# Predictions of a model fitted to DFT for materials that may not exist (not calculations)

When Pnnm RuP2(101) deposited on I4/mmm K2HgO2(001) is calculated with ML-r2SCAN+rVV10 (remark: this method failed a lab check), the work of separation W_sep is 0.40 J/m^2. We ran ML-r2SCAN+rVV10 on Pnma PbBr2(001) deposited on P-62m CaAgAs(10-10) (remark: this method failed a lab check) and found that its work of separation W_sep is 0.90 J/m^2.